# ML estimates for possibly hypothetical materials (not calculations)

ML-r2SCAN meta-GGA run on CuAlO(AsO4) (P21/c) finished: predicted band gap = 1.73 eV
ML-r2SCAN meta-GGA run on K6Na5Tc2AuO14 (P21/c) finished: static relative permittivity = 9.9
ML-r2SCAN+rVV10 run on Sr3Ge4Te6Se2 (P21/m) finished: shear modulus G = 18.9 GPa
ML-r2SCAN meta-GGA run on ZrIr2 on a c-BN(110) substrate finished: interfacial energy = 3.55 J/m²